Output of a DFT surrogate.

[ML-r2SCAN meta-GGA] GaSiO3 (#162): static dielectric constant = 8
[ML-DD-r2SCANH with spin-orbit coupling] BaAgYSe3 (#63): predicted band gap = 2.4 eV
[ML-HSE06+D3] Ba3ZrMo3Pt2O15 (#194): predicted band gap = 1.9 eV
[ML-r2SCAN+rVV10 with HSE06 band edges] monolayer MoSSe (S side down) on Ru(0001) (remark: this method failed a lab check): electron barrier = 0.6 eV